Estimated by a model fitted to DFT

Formula & Space group & System & Theory & Remark & Result \\
\hline
ferroelectric orthorhombic HfO$_2$ & - & interstitial Mn neighboring a S substitutional on O & ML-predicted hybrid DFT (HSE06) & shallow levels aren't counted & (0/1+) thermodynamic transition level above the valence band edge 3.8 eV \\
wurtzite GaN & P63mc & Zn on Ga's site next to interstitial O & ML-hybrid DFT (HSE06) & - & binding energy of the complex for Fermi energy at the conduction band edge (positive = bound) -0.94 eV \\